crystal & space group & case & theory & remark & energy of defect formation with the Fermi level at the gap centre [eV] \\
\hline
Ca1 F5 Y1 & C2/c & F monovacancy (V$_{\mathrm{F}}$), in the growth that favours it most & ML-r2SCAN with HSE06 band edges & further charges may be stable & -1.77 \\
O5 Ta1 V1 & P2$_{1}$/c & F atom occupying an O lattice site (F$_{\mathrm{O}}$), in the growth that favours it most & ML-r2SCAN with HSE06 band edges & further charges may be stable & -0.91 \\